formula & symmetry & case & theory & remark & result \\
\hline
Te0.75Ge0.14Si0.11 glass & - & - & ML-r2SCAN+D3 & a learned potential made the glass & per-atom formation energy 0.1 eV per atom \\
ordered Ba1.5Sr0.5SnSb3 & P3m1, #156 & - & ML-r2SCAN+rVV10 & - & elastic shear modulus 16 GPa \\
CaGa–a-HfSiO4 interface & - & - & ML-r²SCAN & a learned potential made the glass & W_sep (unrelaxed) 2.2 J/m2 \\
Pd in Rh at 550 K & - & - & ML-r²SCAN & - & free energy of solute segregation to grain boundaries -0.2 eV \\
Li1 Nb1 O6 Pr2 & P2_1/c, #14 & - & ML-r²SCAN & - & electron band mass 2.7 m_e \\
Ag1 As1 O6 Te1 & P-31c, #163 & Si at the As position (SiAs) & ML-r2SCAN with HSE06 band edges & further charges may be stable & transition level ε(0/−) measured from the VBM 0.6 eV \\
As3ScO6 & Pna21 & (010) surface & ML-RPBE & - & RPBE ΔE_ads(*O) 2.2 eV \\
B1 Ba1 Cu1 O5 Sc1 & P4bm, #100 & - & ML-r²SCAN & - & formation energy from the elements -2.7 eV per atom \\
PdIn4GeBi3 & P-43m & - & ML-r2SCAN+rVV10 & - & formation energy from the elements 0.0 eV per atom \\
Ge4 S4 Sn3 Sr6 Te13 & P2/m, #10 & - & ML-r2SCAN+rVV10 & without LO-TO splitting & maximum zone-center phonon frequency (no LO-TO splitting) 359 cm⁻¹ \\
Cl in Ti at 500 K & - & - & ML-r²SCAN & - & free energy of solute segregation to grain boundaries -0.4 eV \\
Zn(0001) on B-ended TaB2(0001) (aluminium diboride structure) & - & - & ML-r2SCAN+rVV10 & this method failed a lab check & work of separation 1.5 J/m2 \\
Au1 Ga7 H48 Ir8 K8 & P-1, #2 & - & ML-HSE & - & predicted electronic band gap 3.3 eV \\
YBi3Ti3O12 & Pc & - & ML-r²SCAN & - & electron band mass 1.3 m_e \\
Immm V3B4(001)/Fm-3m TiN(100), lattice match 2 & - & - & ML-r2SCAN+rVV10 & this method failed a lab check & work of separation 3.7 J/m2 \\
Ca3 O6 Y2 & I4/mmm, #139 & - & ML-r²SCAN & without LO-TO splitting & maximum zone-center phonon frequency (no LO-TO splitting) 621 cm⁻¹ \\
Cr1 Ga2 Ta1(1 1 0) surface & Pbam, #55 & - & ML-r²SCAN & - & workfunction 4.4 eV \\
Cu6 S1 Te9 Ti1 & C2/m, #12 & - & ML-r²SCAN & - & elastic shear modulus 14 GPa \\
Y12Hg7Sb17As2 & P4/mmm & - & ML-r2SCAN+rVV10 & - & ħω_p 3.8 eV \\
Co1 Ir3 Na4 S8 & R-3m, #166 & - & ML-r²SCAN & - & formation energy from the elements -0.8 eV per atom \\
GaBaSe & P63mc & - & ML-r2SCAN+rVV10 & - & formation energy from the elements -1.4 eV per atom \\
Li-doped Ir at 450 K & - & - & ML-r²SCAN & - & free energy of solute segregation to grain boundaries -0.4 eV \\
lanthanum silicon oxynitride glass (La0.62Si0.38O0.863N0.552) & - & - & an ML model of a learned potential & - & mass density (ρ) 5.3 g/cm^3 \\
Co3 Hf3 Mn13 Ta5 & P6_3mc, #186 & - & ML-GGA-PBEsol & - & formation energy from the elements -0.2 eV per atom \\
Fe2 Li3(01-11) surface & P-3m1, #164 & - & ML-r²SCAN & - & workfunction 2.9 eV \\
MnSi3–a-Al2O3 interface & - & - & ML-r²SCAN & a learned potential made the glass & W_sep (unrelaxed) 1.3 J/m2 \\
O6 Po2 Ti1 & P312, #149 & - & ML-r²SCAN & - & formation energy from the elements -1.8 eV per atom \\
yttrium oxytelluride & P6_3/mmc, #194 & - & ML-r²SCAN & without LO-TO splitting & maximum zone-center phonon frequency (no LO-TO splitting) 500 cm⁻¹ \\
Na2CdZr(Ge2O4)4·8H2O & I-4, #82 & - & ML-r2SCAN+rVV10 & - & electron band mass 1.0 m_e \\
Pm-3m Pd3Sn(100) contact on P2_1/c La2SiO5(100) & - & - & ML-r2SCAN+rVV10 with HSE06 band edges & this method failed a lab check & E_c − E_F at the interface 3.2 eV \\
Gd7InNb8O32 & C2 & (001) surface & ML-r²SCAN & - & surface energy σ 1.1 J/m2 \\
Ba1 H6 Mg1 O6 Sr1 & C2/m, #12 & - & ML-r²SCAN & - & predicted electronic band gap 5.0 eV \\